Estimated by a model fitted to DFT

ML-predicted HSE06 gives the (Mn<sub>i</sub> + Ni<sub>i</sub>) complex in HfO<sub>2</sub> (hafnium dioxide) (Pca2<sub>1</sub>) (remark: shallow levels aren't counted) an ε(-/0) − E<sub>v</sub> of 4.46 eV.

ML-HSE06 gives the (Fe<sub>Al</sub> + Va<sub>Al</sub>) complex in corundum (aluminium oxide) (remark: shallow levels aren't counted) an ε(0/+) − E<sub>v</sub> of 0.97 eV.

surrogate HSE06 gives the (P<sub>C</sub> + Va<sub>Si</sub>) complex in 4H-carborundum (P6<sub>3</sub>mc) (remark: shallow levels aren't counted) an ε(3-/2-) − E<sub>v</sub> of 2.78 eV.